{"compound": "TlInAg₅P₃S₇", "space_group": "I4̄", "system": "(100) slab", "method": "ML-DFT (r2SCAN)", "ionization energy [eV]": 5.47}
{"compound": "Cs₃Na₄Pu₃TcCl₂₂", "space_group": "I4̄", "method": "ML-r2SCAN+rVV10", "hole mass [m_e]": 27.7}
{"compound": "amorphous SiO2/HfO2 with an oxide layer of 50% Ba and 50% Yb", "method": "ML-DFT (r2SCAN)", "remark": "a learned potential made the glass; this method failed a lab check; the HfO2 is largely crystalline", "threshold shift [V]": -0.917}
{"compound": "Ag₄Bi₂Se₅", "space_group": "Pnna", "system": "at a temperature of 300 K", "method": "ML-DFT (r2SCAN)", "isotopically pure lattice thermal conductivity [W/(m K)]": 0.35}